The numbers that follow are not calculations or measurements: all are machine-learned estimates of what the specified method would give. Some random noise has been added.

What does estimated r²SCAN give for the dopant segregation energy of an interface between Be and Si(110) containing an extra zirconium atom between lattice sites (remark: an idealized interface)? -2.3 eV.
For the segregation energy per atom (most stable interface position minus a position inside the semiconductor) of interstitial zirconium at the interface that Si(100) forms with amorphous Ta$_{0.6}$Si$_{0.4}$O$_{2.3}$ (remark: an idealized interface; a learned potential made the glass), estimated r²SCAN yields -1.9 eV.
With estimated r²SCAN, the bulk-to-interface segregation energy for an interstitial sulfur atom sitting between the YGa$_{2}$ (relaxed from COD 1523117) film and the Si(100) surface (remark: an idealized interface) is -4.25 eV.
With exchange and correlation described by estimated r²SCAN, the minimum segregation energy (interface minus semiconductor interior, at the most favourable site) for an interstitial lithium atom sitting between the Pd film and the Si(111) surface (remark: an idealized interface) is -0.66 eV.
Here the segregation energy (negative when the best interface site is more stable than a site inside the semiconductor) for an extra carbon atom between lattice sites in the interfacial region of YGa$_{6}$ (relaxed from COD 1523759)/Ge(100) (remark: an idealized interface) is given by estimated r²SCAN as -2.31 eV.
What does estimated r²SCAN give for the interfacial segregation energy (energy at the preferred interface site, taking the semiconductor interior as zero) of one phosphorus atom in place of a host Si atom at the buried interface of Ti-covered Si(100) (remark: an idealized interface)? -1.3 eV.
Q: What is the estimated r²SCAN segregation energy (energy change on moving the dopant from inside the semiconductor to its most stable interface site) for the SrGe/Si(110) interface with a single phosphorus atom replacing Si (remark: an idealized interface)? A: about -1.55 eV.
When substitutional boron on the Si site where YB$_{12}$ meets Si(110) (remark: an idealized interface) is treated with estimated r²SCAN, the solute segregation energy (energy with the dopant at its preferred interface site less that with it in the semiconductor) is about -0.28 eV.
For phosphorus on the Si sublattice where Ti$_{2}$Pd meets Si(110) (remark: an idealized interface), we find the estimated r²SCAN segregation energy (final minus initial energy as the dopant leaves the semiconductor interior for the best interface site) to be about -1.7 eV.
For a system consisting of substitutional beryllium on the Si site at the buried interface of Zr$_{2}$Si (relaxed from COD 2310931)-covered SiGe(100) (remark: an idealized interface), the estimated r²SCAN best-site segregation energy is about -1.25 eV.
